Surrogate-model predictions

{"compound": "Hf0.5Zr0.5O2 in hafnia's polar orthorhombic form, with Hf and Zr in alternate (001) planes", "system": "Li interstitial paired with the W-on-Zr substitution at nearest-neighbour distance", "method": "estimated HSE06", "remark": "shallow levels aren't counted", "(0/-1) level measured from the valence band maximum [eV]": 4.74}
{"compound": "monoclinic Ga2O3", "system": "complex of F on the O site and Na on the Ga site", "method": "surrogate HSE06", "binding energy (attraction positive) for F_O(+1) + Na_Ga(+1) → F_O–Na_Ga(+2) [eV]": 0.52}
{"compound": "HfO2", "space_group": "Pca21", "system": "interstitial Sr diffusion, polar orthorhombic, charge +2", "method": "ML-r2SCAN", "migration barrier [eV]": 2.05}
{"compound": "cubic GaP", "system": "first-neighbour pair formed by the Na-on-Ga substitution and an interstitial C atom", "method": "surrogate HSE06", "remark": "shallow levels aren't counted", "transition level above valence band (+1/0) [eV]": 0.12}
{"compound": "wurtzite AlN", "space_group": "P63mc", "system": "Fe_i defect paired with one Fe atom in an interstitial position at nearest-neighbour distance", "method": "estimated HSE06", "remark": "shallow levels aren't counted", "thermodynamic charge transition level (+3/+2) from the valence band [eV]": 0.58}
{"compound": "zircon (ZrSiO4)", "system": "In_Si-P_Si complex", "method": "ML-estimated HSE06", "remark": "shallow levels aren't counted", "position of the 0/-2 level above the VBM [eV]": 5.79}
{"compound": "bulk 2H-MoS2", "system": "1NN complex of Cl at a site normally held by S with substitutional Sr on the Mo site", "method": "estimated HSE06", "binding energy (positive if they attract) (Cl_S(+1) + Sr_Mo(0) → Cl_S–Sr_Mo(+1)) [eV]": 0.97}
{"compound": "TiO2", "system": "interstitially diffusing Al carrying total charge +1, rutile", "method": "ML-predicted HSE06", "migration barrier [eV]": 1.31}
{"compound": "4H-SiC", "system": "Cl_C-F_Si complex", "method": "ML-predicted HSE06", "E_B (neutral) [eV]": 5.89}
{"compound": "YF3", "system": "interstitial Sn, q = +4, orthorhombic", "method": "estimated r2SCAN", "diffusion barrier [eV]": 2.18}
{"compound": "2H-WS2", "space_group": "P63/mmc", "system": "N replacing a S atom next to an extra, interstitial Mn atom", "method": "surrogate HSE06", "remark": "shallow levels aren't counted", "+1/0 level, VBM-referenced [eV]": 1.22}
{"compound": "Al2O3", "space_group": "C2/m", "system": "W substituting Al and migrating via a Al vacancy carrying total charge 0, θ-phase", "method": "ML-r2SCAN", "activation energy for migration [eV]": 3.04}